{"formula": "amorphous Mg27Se73", "xc": "an ML model of a learned potential", "ρ [g cm⁻³]": 3.90}
{"formula": "Mg2Ge (110)/AlInAs2 (112) [zincblende (110)]", "xc": "ML-r2SCAN+rVV10 with HSE06 band edges", "ΔEv (Mg2Ge relative to AlInAs2) [eV]": 0.73}
{"formula": "orthorhombic K1 Na2 Np1 O4", "sg": "Fmmm", "xc": "ML-r2SCAN", "CBM effective mass [mₑ]": 13.0}
{"formula": "BaHf3TaV3Te16", "sg": "Pnma", "xc": "ML-r2SCAN+rVV10", "plasma energy ħω_p [eV]": 1.17}
{"formula": "amorphous Si74Sc26 oxide", "xc": "ML-r2SCAN", "remark": "a learned potential made the glass", "estimated Eg (with band tails) [eV]": 4.37}
{"formula": "film of ScGa3 on GaN (000-1)", "xc": "ML-r2SCAN", "interface energy [J/m²]": 0.41}
{"formula": "orthorhombic Ga1 S2 Y4", "sg": "Cmcm", "xc": "ML-r2SCAN", "resistivity ρ at 300 K [μΩ-cm]": 99}
{"formula": "tetragonal Bi5 K3 O24 P6", "sg": "P4_2/n", "xc": "ML-HSE06", "estimated band gap [eV]": 5.11}
{"formula": "Fe58Ta20B22 metallic glass", "xc": "ML-r2SCAN", "remark": "a learned potential made the glass", "E_form [eV/atom]": 0.00}
{"formula": "CoAl on SiGe(110)", "xc": "ML-r2SCAN", "interface energy [J/m²]": 1.16}
{"formula": "Sn (100)/KBr (001)", "xc": "ML-r2SCAN+rVV10", "remark": "this method failed a lab check", "interface separation energy [J/m²]": 0.26}
{"formula": "cubic Co4 Fe3 Ge1 (110)", "sg": "Im-3m", "xc": "ML-r2SCAN", "surface energy [J/m²]": 2.31}
{"formula": "CdSb2", "sg": "P41212", "case": "interstitial Sb", "xc": "ML-HSE06", "remark": "further charges may be stable", "charge-state transition level (0/1+) referenced to the VBM [eV]": 0.60}
{"formula": "tetragonal Cr1 Lu1 O2", "sg": "I4/mmm", "xc": "ML-r2SCAN+U", "rigidity modulus [GPa]": 60}
{"formula": "P-Cu2MoS4", "case": "Ga-on-S substitution", "xc": "ML-r2SCAN+rVV10 with HSE06 band edges", "remark": "further charges may be stable", "charge-state transition level (1−/0) referenced to the VBM [eV]": 1.57}
{"formula": "TaC (100)/MoSi2N4 monolayer contact", "xc": "ML-r2SCAN+rVV10", "Wad (unrelaxed) [J/m²]": 0.48}